ML-r²SCAN+rVV10 predicts that amorphous Nb2O5–BaO–HfO2 (57.5 mol% Nb2O5, 26.8 mol% BaO, 15.7 mol% HfO2) (remark: a learned potential made the glass) has a density of 4.98 g/cm3. ML-RPBE gives a (110)-oriented surface of Ga2Ni6Pr3 (#229) a RPBE adsorption energy of N of -1.40 eV. an ML model of the study of adsorption in HSE06 (starting from r²SCAN's structures) gives the (131) surface of PrNiSi2 (Cmcm) an OH adsorption energy (HSE06) of -1.28 eV. ML-r²SCAN with HSE06 band edges predicts that Mn on Ti's site in Ca3Ti2O7 (Cmc21) (remark: further charges may be stable) has a charge-state transition level (0/1-) referenced to the VBM of 3.07 eV. ML-r²SCAN with HSE06's shift gives amorphous HfO2–Al2O3–PbO (64.7 mol% HfO2, 19.8 mol% Al2O3, 15.6 mol% PbO) (remark: a learned potential made the glass; this method failed a lab check) an estimated optical band gap (Tauc) of 4.46 eV. ML-r²SCAN predicts that crystalline CrTa in contact with a-Al2O3, with 2 O/nm² at the interface (remark: a learned potential made the glass; this method failed a lab check) has a Φm,eff of 4.02 eV. ML-r²SCAN on a learned potential's paths gives migration of the Sr vacancy in O9P2Sr4 (#176) (ion charge: 2, path: the easiest) a migration energy ΔEm of 1.41 eV. ML-r²SCAN+rVV10 predicts that AgAsMoS (#156) (remark: without LO-TO splitting) has a top zone-centre optical mode of 413 1/cm. ML-r²SCAN predicts that a (11-23)-oriented surface of Ba3Co2Nb9Ti3 (#167) has a vacuum work function of 2.75 eV. ML-r²SCAN+rVV10 gives AlP3Sr3 (#64) a B0 of 52 GPa. ML-r²SCAN gives the (111) surface of SrScO(BO3) (Pnma) a surface energy γ of 0.88 J/m². ML-r²SCAN predicts that a HfPd3/GaN(10-10) Schottky contact has an interfacial energy σ of 1.50 J/m². ML-r²SCAN gives Mn8P8Rh7Se (#2) an intrinsic resistivity at 300 K of 135 μΩ·cm. ML-r²SCAN gives Ti6Fe5In2 (Cmmm) an elastic shear modulus of 56 GPa. ML-HSE06 + spin-orbit coupling predicts that In0.375Ga0.625P0.25Sb0.75/InSb on GaSb(001) (remark: this method failed a lab check) has a conduction band lineup (InSb measured from In0.375Ga0.625P0.25Sb0.75) of 0.12 eV. ML-r²SCAN gives a (0001)-oriented surface of GaO3Ti (#162) a VBM depth below vacuum of 5.89 eV.